Approximate values from a learned model for known or invented materials (not first-principles results)

| compound | symmetry | case | functional | remark | result |
|---|---|---|---|---|---|
| zinc nickel oxide Zn₃NiO₄ | R-3, No. 148 | for T = 300 K | ML-r2SCAN+U | - | lattice thermal conductivity κ_l in the absence of isotopic disorder 14.7 W/m-K |
| amorphous Sc54As36Al10 oxide | - | - | ML-DFT-HSE06 | a learned potential made the glass | estimated bandgap with tail states 4.97 eV |